Surrogate-model predictions

surrogate r2SCAN+rVV10 run on CuPd(110) on NiGe(210) (MnP structure) (remark: this method has passed no lab check, and failed one on pairs that react) finished: work of separation W_sep = 3 J/m^2
surrogate r2SCAN+rVV10 run on interface between iridium(111) and lead fluoride (110) (remark: this method failed a lab check: a work of adhesion's change between two substrates) finished: work of separation W_sep = 0.7 J/m^2
surrogate r2SCAN+rVV10 run on monoclinic CuAl(10-1) deposited on β-BaCu4S3(010) (remark: this method failed a lab check: work of separation) finished: work of separation W_sep = 1.4 J/m^2
surrogate r2SCAN+rVV10 run on interface between nickel(111) and lithium oxide (110) (remark: this method failed a lab check: a work of adhesion's change between two substrates) finished: work of separation W_sep = 1.4 J/m^2